Estimated by a model fitted to DFT

[ML-estimated r2SCAN+rVV10] Mo3B2(100) (P4/mbm)/HfSiO4(100) (I41/amd) junction (remark: this method failed a lab check: work of separation): work of separation (WoS) = 1.89 J m-2
[ML-estimated r2SCAN+rVV10] TiB(101)–TiAl(101) interface (remark: this method has passed no lab check, and failed one on pairs that react): interfacial cleavage energy = 3.71 J m-2
[ML-estimated r2SCAN+rVV10] Y2C3(100) (I-43d)/ZnSnAs2(100) (I-42d) junction (remark: this method failed a lab check: work of separation): work of separation (WoS) = 1.75 J m-2
[ML-estimated r2SCAN+rVV10] Ag3Sn(001) (Pmmn)/FeNi3(100) (Pm-3m) junction: work of separation (WoS) = 2.92 J m-2
[ML-estimated r2SCAN+rVV10] V3Sb(111) (Pm-3n)/RhSi(111) (P213) junction: work of separation (WoS) = 4.92 J m-2
[ML-estimated r2SCAN+rVV10] I41md NbP(101) on R-3m RbErO2(0001) (remark: this method failed a lab check: work of separation): work of separation (WoS) = 0.6 J m-2
[ML-estimated r2SCAN+rVV10] GaAs(100) (F-43m)/Si(100) (Fd-3m) junction: work of separation (WoS) = 2.29 J m-2
[ML-estimated r2SCAN+rVV10] NbO(100) (Pm-3m)/SrCuAs(10-10) (P63/mmc) junction (remark: this method failed a lab check: work of separation): work of separation (WoS) = 1.73 J m-2